Output of a DFT surrogate for known or invented materials.

With ML-HSE06, we obtain for AgCF3O3S (R-3) a predicted band gap of 4.73 eV. With ML-r2SCAN, we obtain for zirconium iron molybdenum arsenide (Zr2Fe4Mo3As7) (Pmmn) a predicted band gap of 0.00 eV. Calculations on the orthorhombic RbO(011)/cubic Cu2O(111) heterointerface with ML-r²SCAN+rVV10 with HSE06 band edges yield a valence offset (film less substrate) of 0.50 eV. With ML-r²SCAN with HSE06 band edges, we obtain for an YAg/4H-SiC(000-1) Schottky contact (remark: this method failed a lab check) an electron barrier of 2.04 eV. With ML-HSE06, we obtain for AsN3OZn3 (Cm) a predicted band gap of 2.30 eV. Calculations on Co5EuMg2O27P6 (Pnma) with ML-HSE06 yield a predicted band gap of 1.13 eV. With ML-r2SCAN, we obtain for CGeMnSi2Ti3 (Pm) a shear modulus of 96 GPa. With ML-r2SCAN, we obtain for lanthanum platinum phosphide (La2PtP2) (P6_3/mmc) a resistivity at 300 K of 73 μΩ cm. Calculations on O vacancy in AgAlO2 (P63/mmc) with ML-DD-RSH-CAM (remark: further charges may be stable) yield a transition level above valence band (+1/0) of 2.17 eV. Calculations on Pm-3m KMgF3(100) on P4/nmm AcOCl(001) with ML-r²SCAN+rVV10 with HSE06 band edges yield a valence offset (film less substrate) of -1.53 eV. Calculations on the (0001) surface of BaAlRhF6 (P312) (from the bulk band edges) with ML-HSE06 yield an ionization potential of 4.44 eV. Calculations on C9H9N3O4 (P-1) with ML-r²SCAN+rVV10 yield a predicted band gap of 2.19 eV. With an ML model of a dielectric-dependent hybrid+SOC, we obtain for the La0.5Y0.5Al0.5Ga0.5O3/LaY0.5Al0.5O3 heterojunction (substrate: SrTiO3(001)) (remark: this method failed a lab check) a hole barrier from the first layer into the second of -0.12 eV. Calculations on single-layer WSi2N4 contacted by In(001) with ML-r²SCAN+rVV10 yield a unrelaxed work of separation of 0.31 J/m². With ML-r2SCAN, we obtain for the (120) surface of GeTi3C4 (Pmc21) a surface energy of 1.76 J/m². With ML-r²SCAN+rVV10, we obtain for amorphous Si89Al11 oxynitride with 67% N (remark: a learned potential made the glass) a density of 2.90 g/cm³. Calculations on intermetallic Ti2In (I4/mmm) with ML-r2SCAN yield a resistivity at 300 K of 43.3 μΩ cm. Calculations on barium cadmium zinc bromide (Ba2CdZnBr8) (I-4) with ML-HSE06 yield a predicted band gap of 4.34 eV. With ML-r²SCAN+rVV10 with HSE06 band edges, we obtain for single-layer InSe contacted by Ir(110) (remark: this method failed a lab check) an electron barrier of 0.70 eV. With ML-r²SCAN+rVV10, we obtain for I2O3TeZn2 (Pccn) a mean electron mass of 3.5 electron masses. Calculations on cubic KH(100)/cubic Cu(110) with ML-r²SCAN+rVV10 (remark: this method failed a lab check) yield a work of separation of 1.27 J/m². With ML-HSE06, we obtain for a (001) slab of SSeZn2 (I-42d) (from the bulk band edges) an ionization potential of 6.07 eV. Calculations on a (01-12) slab of AgBa2NdO12Ti4 (P3m1) with ML-r²SCAN+rVV10 yield a surface energy of 1.31 J/m². Calculations on N2PtSb3 (P6_322) with ML-r2SCAN yield an energy of formation of 0.01 eV per atom.